Estimated by a model fitted to DFT

diamond, Ru_C-Cu_i pair; ML-HSE06 (remark: shallow levels aren't counted); location of ε(0/-1) above the valence band edge 4.17 eV